According to ML-r2SCAN+U+rVV10, Sb$_{2}$FeO$_{3}$I (001) [No. 129] has an ionization potential (IP) of 5.52 eV. According to ML-HSE06+D3, DyClF2 [R-3m] (remark: 4f levels left out) has a predicted E$_{gap}$ of 7.16 eV. According to ML-r2SCAN+rVV10 with HSE06 band edges, a trigonal Ag$_{2}$BaS$_{2}$(0001)/orthorhombic CsS(010) heterostructure has a ΔE$_{v}$ (film relative to the substrate) of -0.48 eV. According to ML-r2SCAN+rVV10 with HSE06 band edges, a triclinic CaGe$_{2}$O$_{5}$(100)/tetragonal La$_{2}$O$_{2}$Te(101) heterostructure, coincidence cell 3 has a ΔE$_{v}$ (film relative to the substrate) of -3.64 eV.